All results below come from a machine-learned surrogate that estimates what the named method would give; none is a calculation or measurement. Some random noise has been added.

For beryllium substituting for Si at the boundary between SiGe(110) and a film of K (bcc) (remark: an idealized interface), ML-predicted r²SCAN gives the segregation energy (best interface site versus semiconductor bulk, negative values favour pile-up) as -1.0 eV.
The value we adopt for the ML-predicted r²SCAN segregation energy (final minus initial energy as the dopant leaves the semiconductor interior for the best interface site) of a single selenium atom replacing Si where TiGa₃ meets Si(001) (remark: an idealized interface) is -1.7 eV.
Note on one titanium atom in an interstitial position at the plane of contact between AlO₁.₂₉N₀.₁₄ and Si(001) (remark: an idealized interface; a learned potential made the glass): bulk-to-interface segregation energy with ML-predicted r²SCAN is about -0.2 eV.
Within the ML-predicted r²SCAN approximation, the interfacial segregation energy (energy at the preferred interface site, taking the semiconductor interior as zero) for the H_i defect at the interface that Si(110) forms with NbIr (remark: an idealized interface) takes the value -0.94 eV.
The predicted dopant segregation energy for the titanium interstitial sitting between the Mo₃Si (A15) film and the Ge(110) surface (remark: an idealized interface), using ML-predicted r²SCAN, is about -2.60 eV.
If you need the dopant segregation energy (best interface site relative to the semiconductor interior, negative if the interface is preferred) for an interstitial hydrogen atom at the interface that SiGe(001) forms with Pt₂Si (remark: an idealized interface), ML-predicted r²SCAN gives about -0.5 eV.
Using ML-predicted r²SCAN, we find that the interfacial segregation energy for an interface between SiO₂ and Ge(001) containing one ruthenium atom in an interstitial position (remark: an idealized interface; a learned potential made the glass) is -1.0 eV.
We report the ML-predicted r²SCAN solute segregation energy (energy with the dopant at its preferred interface site less that with it in the semiconductor) for lithium at an interstitial site at the interface that SiGe(001) forms with Dy₂O₃ (remark: an idealized interface; a learned potential made the glass) as -1.6 eV.
